Properties predicted by machine learning (not first-principles results)

With ML-HSE06 hybrid DFT, we obtain for NdSnO3 in Pnma an ion-clamped dielectric constant of 4.81.

Calculations on a (100)-oriented surface of ZnSiP₂ in I4̄2d with ML-r2SCAN+rVV10 yield a surface energy of 1.32 J/m^2.

With ML-r2SCAN meta-GGA, we obtain for Ag2BiO3 in Pnna a shear modulus of elasticity of 19.6 GPa.

Calculations on non-crystalline Mg₀.₄₅Si₀.₃₈Al₀.₁₇O₁.₄₇ with an ML model of a learned potential yield a density of 2.67 g cm⁻³.

Calculations on non-crystalline Ta₀.₈₄Ti₀.₁₆O₂.₄₂ with ML-r2SCAN+rVV10 (remark: a learned potential made the glass) yield a tensile modulus of 95 GPa.

Calculations on non-crystalline Sn₀.₆₇Ga₀.₂₄W₀.₀₉O₁.₉₇ with ML-r2SCAN+rVV10 (remark: a learned potential made the glass) yield a tensile modulus of 120 GPa.

With ML-r2SCAN+rVV10, we obtain for MgCl₂ (0001)/GaO₂H (100) (remark: this method failed a lab check) an interface separation energy of 0.22 J/m^2.

Calculations on GaYBa₂S₅ in Cmc2₁ with ML-r2SCAN+rVV10 yield a predicted energy gap of 2.08 eV.